Surrogate-model predictions

ML-HSE06 gives the iron-yttrium pair (Fe_Hf–Y_Hf) in hafnium orthosilicate [I4_1/amd, No. 141] a pairing energy (Fe_Hf′′ + Y_Hf′ -> (Fe_Hf-Y_Hf)′′′, positive if bound) of -0.59 eV.
surrogate HSE06 gives the titanium-zinc pair (Ti_Zr–Zn_Zr) in m-zirconium oxide a pairing energy (neutral pair from neutral constituents, positive if bound) of 0.35 eV.
estimated HSE06 predicts that the silver-barium pair (Ag_Ti–Ba_Sr) in antiferrodistortive strontium titanium oxide has a pairing energy (Ag_Ti^× + Ba_Sr^× -> (Ag_Ti-Ba_Sr)^×, positive if bound) of -0.03 eV.
surrogate HSE06 gives Ca on Mo's site next to Fe on Mo's site in 2H-MoS2 [P63/mmc] a pairing energy (neutral pair from neutral constituents, positive if bound) of 0.29 eV.
surrogate HSE06 predicts that the beryllium-zirconium pair (Be_Sc–Zr_Sc) in C-type scandium(III) oxide has a pairing energy (Be_Sc^• + Zr_Sc^• -> (Be_Sc-Zr_Sc)^••, positive if bound) of 0.02 eV.
ML-estimated r2SCAN gives Sn_i migration in lanthanum aluminum oxide [R-3c, No. 167] (rhombohedral, 4+ charge state) a migration barrier of 2.28 eV.
estimated r2SCAN predicts that nitrogen-vacancy-assisted migration of nitrogen-site manganese in zirconium mononitride [Fm-3m, No. 225] (rock-salt) has a migration barrier of 3.77 eV.
ML-HSE06 gives C on O's site next to O on In's site in bixbyite In2O3 [Ia-3] a pairing energy (C_O^•••• + O_In′ -> (C_O-O_In)^•••, positive if bound) of 5.4 eV.
ML-HSE06 predicts that the tungsten-chromium pair (W_Hf–Cr_i) in ferroelectric orthorhombic hafnium dioxide (remark: shallow levels aren't counted) has a charge-state transition level (-3/-2) referenced to the VBM of 5.08 eV.
estimated HSE06 predicts that the gallium-potassium pair (Ga_As–K_i) in cubic boron monoarsenide [F-43m, No. 216] has a pairing energy (neutral pair from neutral constituents, positive if bound) of 2.19 eV.
ML-estimated HSE06 predicts that the tin-cobalt pair (Sn_Ga–Co_i) in α-gallium(III) nitride has a pairing energy (Fermi energy at mid-gap, positive if bound) of -0.54 eV.
estimated HSE06 predicts that Si on Ga's site next to interstitial Co in zinc-blende GaAs [F-43m] has a pairing energy (neutral pair from neutral constituents, positive if bound) of -0.2 eV.
estimated HSE06 predicts that the sulfur-chromium pair (S_C–Cr_i) in diamond (carbon) (remark: shallow levels aren't counted) has a charge-state transition level (+2/+3) under the CBM of 4.91 eV.
ML-estimated HSE06 predicts that the aluminum-vacancy pair (Al_Si–V_Si) in α-quartz silicon dioxide (remark: shallow levels aren't counted) has a charge-state transition level (0/+1) referenced to the VBM of 0.8 eV.
ML-HSE06 predicts that the tantalum-silicon pair (Ta_Si–Si_i) in c-elemental silicon has a pairing energy (Ta_Si^× + Si_i′ -> (Ta_Si-Si_i)′, positive if bound) of 1.54 eV.
ML-predicted HSE06 predicts that the beryllium-oxygen pair (Be_Si–O_i) in beta-trisilicon tetranitride has a pairing energy (Be_Si′′ + O_i′′ -> (Be_Si-O_i)′′′′, positive if bound) of -1.53 eV.
estimated r2SCAN predicts that H migration by the interstitial mechanism in ZnTe [F-43m] (zinc-blende, charge -1) has a migration barrier of 0.86 eV.
ML-r2SCAN predicts that N_i migration in gallium(III) phosphide [F-43m, No. 216] (zinc-blende, 1- charge state) has a migration barrier of 1.5 eV.
ML-HSE06 gives the strontium-lithium pair (Sr_La–Li_i) in hexagonal lanthanum(III) oxide a pairing energy (neutral pair from neutral constituents, positive if bound) of 4.81 eV.
estimated HSE06 predicts that the potassium-oxygen pair (K_Hf–O_i) in ordered Hf0.5Zr0.5O2 [Pc, No. 7] (atomically ordered alloy) (remark: shallow levels aren't counted) has a charge-state transition level (0/+1) referenced to the VBM of 1.16 eV.
ML-estimated r2SCAN gives Fe_i migration in dicopper oxide [Pn-3m, No. 224] (cuprite, 2+ charge state) a migration barrier of 0.38 eV.
ML-HSE06 predicts that the boron-fluorine pair (B_Si–F_N) in disilicon dinitride oxide [Cmc2_1, No. 36] has a pairing energy (B_Si′ + F_N^•• -> (B_Si-F_N)^•, positive if bound) of 3.68 eV.
surrogate HSE06 predicts that Sr on Ca's site next to Y on Ca's site in CaF2 [Fm-3m] (remark: shallow levels aren't counted) has a charge-state transition level (+1/+2) under the CBM of 9.06 eV.
ML-estimated HSE06 predicts that S on O's site next to Te on O's site in beta-Ga2O3 [C2/m] has a pairing energy (S_O^•• + Te_O^••• -> (S_O-Te_O)^•••••, positive if bound) of -0.17 eV.
surrogate HSE06 predicts that the arsenic-tantalum pair (As_Sn–Ta_Sn) in cassiterite (stannic oxide) has a pairing energy (Fermi energy at the conduction band edge, positive if bound) of 0.85 eV.
ML-HSE06 predicts that the cobalt-potassium pair (Co_i–K_i) in 4H-carborundum has a pairing energy (Co_i^• + K_i^• -> (Co_i-K_i)^••, positive if bound) of -0.19 eV.
ML-predicted HSE06 gives N migration by the interstitial mechanism in ZnO [P63mc] (wurtzite, charge +3) a migration barrier of 1.55 eV.
estimated HSE06 predicts that the fluorine-hydrogen pair (F_As–H_i) in zinc-blende aluminium arsenide [F-43m, No. 216] has a pairing energy (F_As^•• + H_i^• -> (F_As-H_i)^•••, positive if bound) of 0.18 eV.
ML-estimated HSE06 predicts that the lithium-titanium pair (Li_W–Ti_W) in 2H-tungsten disulphide [P6_3/mmc, No. 194] has a pairing energy (Fermi energy at the conduction band edge, positive if bound) of -1.7 eV.
ML-estimated r2SCAN predicts that nickel-vacancy-assisted migration of nickel-site arsenic in nickel disilicide [Fm-3m, No. 225] (fluorite-type) has a migration barrier of 2.95 eV.
estimated r2SCAN predicts that F_i migration in cadmium(II) telluride [F-43m, No. 216] (zinc-blende, 1- charge state) has a migration barrier of 0.92 eV.
ML-predicted HSE06 gives F on N's site next to Nb on B's site in BN [F-43m] a pairing energy (neutral pair from neutral constituents, positive if bound) of 3 eV.